Rough figures, taken from calculations and perturbed at random

{"formula": "o-hafnium oxide", "sg": "Pca2₁, #29", "case": "H–H defect pair (Hᵢ–Hᵢ)", "xc": "approximate HSE06", "pair binding energy (energy released on pairing) for (Hᵢ-Hᵢ) (q = 0) formed from Hᵢ (q = -1) + Hᵢ (q = +1) [eV]": 0.31}
{"formula": "β-silicon nitride", "sg": "P6₃/m, #176", "case": "Mg–Si defect pair (Mg(Si)–Si(N))", "xc": "approximate HSE06", "pair binding energy (energy released on pairing) for E_F at the CBM [eV]": -1.18}
{"formula": "alpha-quartz SiO2", "sg": "P3221", "case": "B on Si's site next to interstitial Na", "xc": "approximate HSE06", "remark": "the host may rearrange around B_Si–Na_i(-2); some electrons of B_Si–Na_i(-2) may be the host's own", "(-2/0) thermodynamic transition level above the valence band edge [eV]": 7.17}
{"formula": "wurtzite gallium nitride", "case": "Zn–F defect pair (Zn(Ga)–Fᵢ)", "xc": "approximate HSE06", "remark": "Zn_Ga–F_i(+1) can rearrange into a lower defect; Zn_Ga–F_i can rearrange into a lower defect", "(0/+1) thermodynamic transition level above the valence band edge [eV]": -0.47}
{"formula": "4H-silicon carbide", "sg": "P6₃mc, #186", "case": "B–vacancy defect pair (B(C)–V(Si))", "xc": "approximate HSE06", "remark": "B_C–v_Si can rearrange into a lower defect; v_Si(-4) may not be converged; v_Si can rearrange into a lower defect", "pair binding energy (energy released on pairing) for E_F at the CBM [eV]": -0.24}
{"formula": "baddeleyite (zirconia)", "case": "Zr vacancy", "xc": "approximate HSE06", "remark": "the host may rearrange around v_Zr(-1); v_Zr can rearrange into a lower defect", "(-4/-1) thermodynamic transition level above the valence band edge [eV]": 2.23}
{"formula": "cubic diamond (carbon)", "case": "Sn–C defect pair (Sn(C)–Cᵢ)", "xc": "approximate HSE06", "remark": "Sn_C–C_i(0) may not be converged", "pair binding energy (energy released on pairing) for neutral pair from neutral constituents [eV]": 2.24}
{"formula": "h-boron nitride", "case": "C–Si defect pair (C(N)–Si(B))", "xc": "approximate HSE06", "pair binding energy (energy released on pairing) for (C(N)-Si(B)) (q = 0) formed from C(N) (q = -1) + Si(B) (q = +1) [eV]": 1.09}
{"formula": "B1 magnesium oxide", "case": "N–vacancy defect pair (N(O)–V(Mg))", "xc": "approximate HSE06", "remark": "N_O–v_Mg can rearrange into a lower defect", "pair binding energy (energy released on pairing) for (N(O)-V(Mg)) (q = +1) formed from N(O) (q = +1) + V(Mg) (q = 0) [eV]": 3.53}
{"formula": "zinc-blende boron arsenide", "case": "diffusion of interstitial N, 1- charge state", "xc": "approximate r²SCAN", "E_mig for 3D diffusion [eV]": 1.2}
{"formula": "α-alumina", "sg": "R3̄c, #167", "case": "Y–vacancy defect pair (Y(Al)–V(Al))", "xc": "approximate HSE06", "remark": "the host may rearrange around Y_Al–v_Al(+3); Y_Al–v_Al(+2) can rearrange into a lower defect; the host may rearrange around Y_Al–v_Al(+2); Y_Al–v_Al can rearrange into a lower defect", "(+2/+3) thermodynamic transition level below the conduction band edge [eV]": 8.51}
{"formula": "rutile tin dioxide", "sg": "P4₂/mnm, #136", "case": "Sn vacancy", "xc": "approximate HSE06", "remark": "the host may rearrange around v_Sn(-1); v_Sn can rearrange into a lower defect", "(-3/-1) thermodynamic transition level above the valence band edge [eV]": 1.88}
{"formula": "GeO2", "sg": "P3121", "case": "Ru migration by the interstitial mechanism, α-quartz, charge +2, unpaired electrons: 2", "xc": "approximate r²SCAN", "remark": "If the spin changes on the way, to 4 unpaired electrons, the barrier in r2SCAN could be as low as 0.44 eV; If the spin changes on the way, to 4 unpaired electrons, the barrier in HSE06 could be as low as 0.42 eV", "migration barrier E_m in the [0 0 1] direction [eV]": 0.59}
{"formula": "zinc-blende GaAs", "sg": "F-43m", "case": "Cu on Ga's site next to Si on As's site", "xc": "approximate HSE06", "remark": "Cu_Ga–Si_As can rearrange into a lower defect", "pair binding energy (energy released on pairing) for (Cu(Ga)-Si(As)) (q = -3) formed from Cu(Ga) (q = -2) + Si(As) (q = -1) [eV]": -0.78}
{"formula": "InGaZnO4", "sg": "P2/m", "case": "F on O's site next to N on O's site, an ordered alloy", "xc": "approximate HSE06", "remark": "the host may rearrange around N_O(+2)", "pair binding energy (energy released on pairing) for (F(O)-N(O)) (q = +3) formed from F(O) (q = +1) + N(O) (q = +2) [eV]": -1}
{"formula": "c-silicon", "case": "Sb–Sb defect pair (Sb(Si)–Sb(Si))", "xc": "approximate HSE06", "(0/+1) thermodynamic transition level above the valence band edge [eV]": 1.08}